Estimated by a model fitted to DFT

Calculations on the tetragonal Ni2B(101)/monoclinic MgV2O6(001) interface with ML-predicted r2SCAN+rVV10 (remark: this method failed a lab check: work of separation) yield a work of separation W_sep of 1.4 J m-2.

With ML-predicted r2SCAN+rVV10, we obtain for the tetragonal MoO2(100)/orthorhombic IrGe(011) interface a work of separation W_sep of 1 J m-2.

With ML-predicted r2SCAN+rVV10, we obtain for the orthorhombic Ta5B6(010)/fluorite-type PtIn2(111) interface a work of separation W_sep of 2.8 J m-2.

With ML-predicted r2SCAN+rVV10, we obtain for the cubic Fe(110)/tetragonal V5Si3(100) interface a work of separation W_sep of 4.9 J m-2.

Calculations on the hexagonal AuSn(10-11)/cubic PbS(100) interface with ML-predicted r2SCAN+rVV10 (remark: this method failed a lab check: work of separation) yield a work of separation W_sep of 0.8 J m-2.

Calculations on Fm-3m ErSb(100) on Fm-3m Au(100) with ML-predicted r2SCAN+rVV10 yield a work of separation W_sep of 1.8 J m-2.

With ML-predicted r2SCAN+rVV10, we obtain for the TiSi2(001) (Cmcm)/cubic ZrRh3(100) interface a work of separation W_sep of 4.9 J m-2.

With ML-predicted r2SCAN+rVV10, we obtain for the cubic BaNbO3(110)/β-ZrMo2O8(001) interface (remark: this method failed a lab check: work of separation) a work of separation W_sep of 2 J m-2.

With ML-predicted r2SCAN+rVV10, we obtain for P-4m2 CdZnTe2(001) [zincblende (100)] on Fm-3m CaS(100) a work of separation W_sep of 0.5 J m-2.

Calculations on the tetragonal Hf3Ge(100)/D022 NbGa3(001) interface with ML-predicted r2SCAN+rVV10 yield a work of separation W_sep of 3.3 J m-2.

With ML-predicted r2SCAN+rVV10, we obtain for the cubic ZrN(100)/rutile IrO2(100) interface a work of separation W_sep of 3.9 J m-2.

Calculations on the hexagonal La(0001)/hexagonal Pt2Si3(0001) interface with ML-predicted r2SCAN+rVV10 yield a work of separation W_sep of 3.4 J m-2.

With ML-predicted r2SCAN+rVV10, we obtain for the antiperovskite Sr3BiN(110)/cubic CdTe(110) interface a work of separation W_sep of 0.8 J m-2.

Calculations on the tetragonal YSi2(001)/cubic TiIr3(100) interface with ML-predicted r2SCAN+rVV10 yield a work of separation W_sep of 6.5 J m-2.

With ML-predicted r2SCAN+rVV10, we obtain for the hexagonal Cr2AlC(0001)/monoclinic BiSe2(100) interface (remark: this method failed a lab check: work of separation) a work of separation W_sep of 3.1 J m-2.

Calculations on the fcc Rh(111)/cubic KZnF3(100) interface with ML-predicted r2SCAN+rVV10 (remark: this method failed a lab check: work of separation) yield a work of separation W_sep of 1.1 J m-2.